These calculated values have been blurred a little, so none is exact

[approximate HSE06] bixbyite Sc2O3, Zr at a Sc site beside an Al atom occupying a Sc site: neutral complex dissociation energy = -0.08 eV
[approximate r2SCAN] fcc Au, Al_Au-V_Au pair: kinetic barrier to long-range diffusion (in all three dimensions) = 0.36 eV
[approximate HSE06] α-quartz SiO2, C substituting for O: +2/0 thermodynamic level (from VBM) = 1.5 eV
[approximate HSE06] cubic BN, Mg on B's site next to Si on B's site: complex binding energy with E_F at mid-gap = 0.76 eV
[approximate HSE06] germanium, S occupying one Ge site with the N_Ge substitutional defect as its nearest neighbour: charge-neutral pair binding energy = 2.11 eV
[approximate HSE06] m-ZrO2, Al substituting for Zr paired with Ta substituting for Zr at nearest-neighbour distance: binding energy with the Fermi level at mid-gap = 0.61 eV
[approximate r2SCAN] zinc-blende GaSb, O(i), q = 0: migration energy (in all three dimensions) = 1.31 eV
[approximate r2SCAN] Ag in Fm-3m, vacancy-assisted Pd on Ag sites (with V_Ag), fcc: activation energy for migration (in all three dimensions) = 0.35 eV
[approximate HSE06] bulk 2H-MoS2, substitutional P on the S site with the C_S substitutional defect as its nearest neighbour: association energy for C_S(0) + P_S(-1) → C_S–P_S(-1) = 1.01 eV
[approximate HSE06] monoclinic HfO2, nearest-neighbor pair of a H_i interstitial and Si on the Hf site: fixed-charge binding energy (q = +1) = 0.39 eV
[approximate HSE06] diamond cubic Si in Fd-3m, single Bi atom replacing Si paired with Al at a site normally held by Si at nearest-neighbour distance: binding energy for Al_Si(-1) + Bi_Si(+1) → Al_Si–Bi_Si(0) = 1.14 eV
[approximate HSE06] 4H-SiC, S_C-F_i pair: association energy for S_C(0) + F_i(-1) → S_C–F_i(-1) = 0.54 eV
[approximate HSE06] monoclinic Ga2O3, complex of an Al atom occupying a Ga site and Ge on the Ga site: binding energy with the Fermi level at the host's own trapped hole's level = 0.25 eV
[approximate HSE06] hexagonal La2O3 in P-3m1, F_O-Ge_La complex (remark: the host may rearrange around F_O–Ge_La(-2)): binding energy (positive if they attract) (F_O(+1) + Ge_La(-3) → F_O–Ge_La(-2)) = 1.02 eV
[approximate HSE06] fluorite CaF2, O at a site normally held by F as a nearest neighbour of a single Na atom replacing Ca: binding energy evaluated at the conduction band's bottom = -0.79 eV
[approximate HSE06] cubic Y2O3, N at a site normally held by O and substitutional Hf on the Y site side by side: binding energy for Hf_Y(+1) + N_O(-1) → Hf_Y–N_O(0) = 0.58 eV